Surrogate-model predictions

MgWO4 (010) (P2/c)/CaSb2O6 (11-20) (P-31m) interface
functional: ML-predicted r²SCAN+rVV10
work of separation: 1.42 J/m²

Ta2Ni (110) (I4/mcm)/Sm (0001) (P6_3/mmc) interface
functional: ML-predicted r²SCAN+rVV10
work of separation: 3.57 J/m²

Be (0001) (P6_3/mmc)/Ca2AsI (0001) (R-3m) interface
functional: ML-predicted r²SCAN+rVV10
remark: this method failed a lab check: work of separation
work of separation: 0.23 J/m²

Pt3Ge (101) (I4/mcm)/Ta2GaC (0001) (P6_3/mmc) interface
functional: ML-predicted r²SCAN+rVV10
work of separation: 5.37 J/m²

TiSi (001) (Pnma)/TiGa3 (001) (I4/mmm) interface
functional: ML-predicted r²SCAN+rVV10
work of separation: 2.98 J/m²

P-6m2 NbN(10-11) on P-3m1 PtTe2(0001)
functional: ML-predicted r²SCAN+rVV10
work of separation: 1.94 J/m²

ScSb (100) (Fm-3m)/V (100) (Im-3m) interface
functional: ML-predicted r²SCAN+rVV10
work of separation: 3.13 J/m²

Pt2Ge (11-21) (P-62m)/HoNiSb (110) (F-43m) interface
functional: ML-predicted r²SCAN+rVV10
remark: this method failed a lab check: work of separation
work of separation: 2.45 J/m²

AlAs (110) (F-43m)/CuAlO2 (01-12) (R-3m) interface
functional: ML-predicted r²SCAN+rVV10
work of separation: 0.63 J/m²

Cu (100) (Fm-3m)/RbSmSe2 (10-14) (R-3m) interface
functional: ML-predicted r²SCAN+rVV10
remark: this method failed a lab check: work of separation
work of separation: 1.02 J/m²

CoGa (110) (Pm-3m)/Hf5Ge3 (10-11) (P6_3/mcm) interface
functional: ML-predicted r²SCAN+rVV10
work of separation: 3.13 J/m²

YZn (110) (Pm-3m)/KTbS2 (10-14) (R-3m) interface
functional: ML-predicted r²SCAN+rVV10
remark: this method failed a lab check: work of separation
work of separation: 1.32 J/m²

Ni3Se2 (10-11) (R32)/Ba5Ta4O15 (0001) (P-3m1) interface
functional: ML-predicted r²SCAN+rVV10
remark: this method failed a lab check: work of separation
work of separation: 0.37 J/m²

Ti (0001) (P6_3/mmc)/SrGa4 (112) (I4/mmm) interface
functional: ML-predicted r²SCAN+rVV10
work of separation: 2.76 J/m²

I4/m Ti5Se4(100) on P63/mmc Mg(0001)
functional: ML-predicted r²SCAN+rVV10
work of separation: 0.64 J/m²

PdAs2 (100) (Pa-3)/In (101) (I4/mmm) interface
functional: ML-predicted r²SCAN+rVV10
work of separation: 1.37 J/m²

Y2Ge2O7 (001) (P4_32_12)/AgInO2 (01-12) (R-3m) interface
functional: ML-predicted r²SCAN+rVV10
work of separation: 1.13 J/m²

PdCoO2 (01-12) (R-3m)/RbLuSe2 (10-14) (R-3m) interface
functional: ML-predicted r²SCAN+rVV10
remark: this method failed a lab check: work of separation
work of separation: 0.75 J/m²

Im-3m Ta(110) on P6/mmm SrPd5(10-10)
functional: ML-predicted r²SCAN+rVV10
work of separation: 4.83 J/m²

Cmcm ScGe2(010) on Fm-3m CeO2(110)
functional: ML-predicted r²SCAN+rVV10
remark: this method failed a lab check: work of separation
work of separation: 2.8 J/m²

ZrN (100) (Fm-3m)/Mo3Si (110) (Pm-3n) interface
functional: ML-predicted r²SCAN+rVV10
work of separation: 3.16 J/m²

Y3Ge4 (001) (Cmcm)/ScAlN2 (100) (Pmc2_1) [wurtzite (11-20)] interface
functional: ML-predicted r²SCAN+rVV10
remark: this method failed a lab check: work of separation
work of separation: 1.83 J/m²

P63/mmc Ti2GaC(0001) on I4/m Nb4N5(100)
functional: ML-predicted r²SCAN+rVV10
work of separation: 4.18 J/m²

P63/mmc Co(10-11) on F-43m ZnTe(110)
functional: ML-predicted r²SCAN+rVV10
remark: this method failed a lab check: work of separation
work of separation: 1.47 J/m²